Estimates, from a fitted model

Columns: ML-estimated thermal conductivity [W/mK]; ML-estimated Debye temperature [K]; ML-estimated bulk modulus [GPa]; ML-estimated melting point [K]
KAg3Se1.6O0.4 is 0.373 160 38.2 1000
IrSb2.88In0.12 is 5.9 250 109 1400
Ba2Bi2O2S3 is 0.95 210 43.0 1300
GaVO4 is 3.86 510 111 1300
Cu3NbS3.76Se0.24 is 3.37 290 43.8 1400
Li2Ce3Bi3Te7S6 is 0.88 180 40.2 1200
K0.8Yb0.02MgSiN1.2O0.03 is 5.0 460 62 1300
AgTeSe2 is 0.56 150 33.0 660
Cs5AgBiPb3Cl15 is 0.271 150 21.1 830
Zn0.97Bi0.03O is 16.4 400 138 2000
NaRb2I3 is 0.88 120 12.5 800
BaGeTe2O7 is 1.53 290 47.9 1300
KLaSi2O6 [Pm-3m, cubic] is 4.28 620 151 1600
KCl0.15F0.85 is 3.83 300 28.4 1100
Nb3Au0.38Pt0.62 is 8.0 300 223 2000
TmHO2 is 3.50 390 109 1600
Cd2Se5 is 0.77 190 35.2 860
PrNiSb is 7.3 250 82 1600
FeMn2O5 [Cmcm, orthorhombic] is 4.87 520 153 1700
CuCoGeS4 is 2.40 340 77 1100
GeS0.23Se0.77 is 1.40 230 37.4 860
Na2NbF7 is 1.56 300 25.9 700
Ge2V2O9 is 5.4 450 53 1100
LiAlSi3O8 is 3.04 610 80 1600
VInNi2 is 11.5 260 157 1500
Sr2SiSe2S2 is 1.01 240 39.0 1400
CrSeH is 5.1 260 34.5 910
Sb2N1.71Cs0.29C is 2.09 190 25.2 710
TlCaZr0.99Hf0.01F7 is 0.96 260 39.8 1000
Rb0.6K0.4I is 1.31 110 11.3 840
NaY(MoO4)2 [C2/c, monoclinic] is 3.02 360 90 1400
LiCu(SO4)F is 2.39 440 57 960